{"formula": "Li2VO2Cl", "sg": "C2/m, monoclinic", "xc": "ML-r2SCAN+U", "rigidity modulus [GPa]": 50}
{"formula": "Li3GaC3", "sg": "P-3m1, trigonal", "case": "Va_C (q = 0) defect, C-rich", "xc": "ML-r2SCAN", "defect formation enthalpy ΔH_f [eV]": 2.13}
{"formula": "SnRu2Se4", "sg": "Pca21, orthorhombic", "case": "Va_Sn defect", "xc": "ML-r2SCAN+rVV10 with HSE06 band edges", "remark": "further charges may be stable", "trap level E_t − E_v (0/-1) [eV]": 0.24}
{"formula": "Ca4B2Si2O11", "sg": "C2", "case": "Hg on B's site", "xc": "ML-HSE06", "remark": "further charges may be stable", "trap level E_t − E_v (+1/0) [eV]": 1.24}
{"formula": "PbZr0.5Ti0.5O3/Sr0.5Pb0.5Sn0.5Ti0.5O3 on BaSnO3(001)", "xc": "an ML model of a dielectric-dependent hybrid+SOC", "remark": "this method failed a lab check", "valence band lineup (first layer measured from the second layer) [eV]": 0.24}
{"formula": "Rb3SnS2", "sg": "R-3c, rhombohedral", "xc": "ML-r2SCAN+rVV10", "average electron effective mass [m₀]": 1.22}
{"formula": "V4PN2", "sg": "Cmcm, orthorhombic", "case": "Va_N (q = 0) defect, N-rich", "xc": "ML-r2SCAN", "defect formation enthalpy ΔH_f [eV]": 2.39}
{"formula": "Sn6SiO8", "sg": "P63mc, hexagonal", "case": "temperature: 300 K", "xc": "ML-r2SCAN", "lattice thermal conductivity κ_l in the absence of isotopic disorder [W/(m·K)]": 1.94}
{"formula": "amorphous HfO2-ZrO2-Al2O3 (molar ratio 76.3:20.6:3.1)", "xc": "ML-r2SCAN+rVV10", "remark": "a learned potential made the glass", "formation energy [eV atom⁻¹]": -3.69}
{"formula": "Ru2B3 on ZnO(000-1)", "xc": "ML-r2SCAN with HSE06 band edges", "remark": "this method failed a lab check", "n-type barrier height [eV]": 0.04}
{"formula": "BaGeO3", "sg": "C2/c", "case": "Fe on Ge's site", "xc": "ML-r2SCAN with HSE06 band edges", "remark": "further charges may be stable", "trap level E_t − E_v (0/-1) [eV]": 2.80}
{"formula": "BiCuO3", "sg": "Pnma, orthorhombic", "case": "temperature: 300 K", "xc": "ML-r2SCAN", "lattice thermal conductivity κ_l in the absence of isotopic disorder [W/(m·K)]": 5.0}